Crystal & Symmetry & Method & Result \\
\hline
Y2AuB2 & C2/m & ML-r²SCAN & shear wave velocity 2.6 km s⁻¹ \\
Ti$_3$Bi$_2$SbRh$_3$ & F$\bar{4}$3m & ML-r²SCAN & predicted rate of change of the minimum vertical gap with the natural logarithm of volume -1.5 eV \\